Compound; Theory; Remark; Work per unit area to separate the interface without relaxation [J/m2]
crystalline MoN on an a-HfSiO₄ substrate; ML-r²SCAN; a learned potential made the glass; 1.39
Ir₃Co on an a-HfO₂ substrate; ML-r²SCAN; a learned potential made the glass; 1.97
MoRe on an a-Al₂O₃ substrate; ML-r²SCAN; a learned potential made the glass; 2.38
Ir₃Pb on an a-SiO₂ substrate; ML-r²SCAN; a learned potential made the glass; 0.13
crystalline WZrC2 on amorphous HfO2 with 7 O/nm² between them; ML-r²SCAN; a learned potential made the glass; 2.52
largely disordered Hf₃Ru on an a-ZrO₂ substrate; ML-r²SCAN; a learned potential made the glass; 4.63
Be₃Ru on an a-HfSiO₄ substrate; ML-r²SCAN; a learned potential made the glass; 2.46
largely disordered LaPt on amorphous HfO2; ML-r²SCAN; a learned potential made the glass; 3.24
crystalline La₃Ti on an a-ZrO₂ substrate, interfacial oxygen 4.5 nm⁻²; ML-r²SCAN; a learned potential made the glass; 4.19
crystalline PtRu on amorphous ZrO2 with 4.5 O/nm² between them; ML-r²SCAN; a learned potential made the glass; 2.01
crystalline Pt₃Nb on an a-ZrO₂ substrate; ML-r²SCAN; a learned potential made the glass; 3.10
VSi on an a-Al₂O₃ substrate; ML-r²SCAN; a learned potential made the glass; 1.15
crystalline TaVN₂ on an a-SiO₂ substrate; ML-r²SCAN; a learned potential made the glass; 1.15
crystalline ZrWC₂ on an a-HfSiO₄ substrate, interfacial oxygen 2 nm⁻²; ML-r²SCAN; a learned potential made the glass; 2.15
AuMo on amorphous Al2O3; ML-r²SCAN; a learned potential made the glass; 0.87
crystalline MoW on an a-SiO₂ substrate; ML-r²SCAN; a learned potential made the glass; 1.66